Surrogate-model predictions (not first-principles results):

A neutral magnesium vacancy (VMg) in orthorhombic CaMg₂Ag [Cmcm] (Mg-rich) was studied in ML-DFT (r2SCAN), where its defect formation energy equals 1.15 eV.
A neutral magnesium vacancy (VMg) in orthorhombic Mg₂BeS₃ [Imm2] (Mg-rich) was studied in ML-DFT (r2SCAN), where its defect formation energy equals 6.03 eV.
A neutral magnesium vacancy (VMg) in triclinic Mg₂Cd₄GaO₇ [P1] (Mg-rich) was studied in ML-DFT (r2SCAN), where its defect formation energy equals 4.05 eV.
Within ML-DFT (r2SCAN), a neutral oxygen vacancy (VO) in monoclinic Mg₂Ti₇CrGeO₂₁ [Pm] (O-rich) is found to have a defect formation energy of 1.12 eV.
Within ML-DFT (r2SCAN), a neutral iron vacancy (VFe) in hexagonal TaFeP [P6̄2m] (Fe-rich) is found to have a defect formation energy of 0.85 eV.
A neutral sulfur vacancy (VS) in hexagonal La₃CuGeS₇ [P6₃] (S-rich) was studied in ML-DFT (r2SCAN), where its defect formation energy equals 2.04 eV.
Within ML-r²SCAN+rVV10, a neutral Zn vacancy in Zn7BeTeSe7 [P3m1] (Zn-rich) is found to have a defect formation energy of 2.46 eV.
A neutral aluminum vacancy (VAl) in hexagonal Y₁₀NiAl₃ [P6₃/mmc] (Al-rich) was studied in ML-DFT-PBEsol, where its defect formation energy equals 2.11 eV.